{"compound": "tetragonal hafnium oxide (100)/tetragonal zinc germanium arsenide (101)", "method": "ML-r²SCAN+rVV10", "remark": "this method failed a lab check", "ideal work of separation [J/m²]": 0.85}